ML estimates for possibly hypothetical materials (not calculations).

Pnma ZrGe(001) on P2/c GdTaO4(001)
functional: ML-r2SCAN+rVV10 with HSE06 band edges
remark: this method failed a lab check; 4f levels left out
Φ_Bn: 1.05 eV

trigonal La₂O₃(011̄1) covered by VH₂(111)
functional: ML-r2SCAN+rVV10 with HSE06 band edges
remark: this method failed a lab check
Φ_Bn: 2.13 eV

KErS₂(101̄4) covered by YPt₃(100)
functional: ML-r2SCAN+rVV10 with HSE06 band edges
remark: this method failed a lab check; 4f levels left out
Φ_Bn: 1.12 eV

P4/mmm CoPt(001) on P21/c HfO2(111)
functional: ML-r2SCAN+rVV10 with HSE06 band edges
remark: this method failed a lab check
Φ_Bn: 1.73 eV

TaON(100) covered by Y₂BiO₂(001)
functional: ML-r2SCAN+rVV10 with HSE06 band edges
remark: this method failed a lab check
Φ_Bn: 0.31 eV

NdRhO₃(011) covered by HfN(100)
functional: ML-r2SCAN+rVV10 with HSE06 band edges
remark: this method failed a lab check; 4f levels left out
Φ_Bn: 0.83 eV

PrBr₃(101̄0) covered by ZrPtGe(101)
functional: ML-r2SCAN+rVV10 with HSE06 band edges
remark: this method failed a lab check; 4f levels left out
Φ_Bn: 0.91 eV

CsH(100) covered by La₂BiO₂(101)
functional: ML-r2SCAN+rVV10 with HSE06 band edges
remark: this method failed a lab check
Φ_Bn: 0.67 eV

I4/mcm Nb5Si3(100) on Fm-3m CdF2(111), fit 3
functional: ML-r2SCAN+rVV10 with HSE06 band edges
remark: this method failed a lab check
Φ_Bn: 0.22 eV

KBr(100) covered by MnPd(001), coincidence cell 2
functional: ML-r2SCAN+rVV10 with HSE06 band edges
remark: this method failed a lab check
Φ_Bn: 1.96 eV

CaF₂(111) covered by fcc Co(111)
functional: ML-r2SCAN+rVV10 with HSE06 band edges
remark: this method failed a lab check
Φ_Bn: 3.59 eV

LaYO₃(100) covered by Fe(110)
functional: ML-r2SCAN+rVV10 with HSE06 band edges
remark: this method failed a lab check
Φ_Bn: 2.33 eV